# Learned estimates of DFT results (not simulated directly)

According to ML-r2SCAN meta-GGA, YIrGe4 (P4/mmm, no. 123) has an incompressibility of 110 GPa. At the ML-DFT (PBEsol) level, the (110) surface of CeBC (P212121) shows a γ_surf of 1.4 J/m². According to ML-r2SCAN meta-GGA, the (110) surface plane of Sr11Mo2Pt6O26 (C2/m, no. 12) (from the bulk band edges) has a valence band maximum below the vacuum level of 3.6 eV. According to ML-r2SCAN meta-GGA, BaMgAlGe2 (Pmmn, no. 59) has an incompressibility of 47 GPa.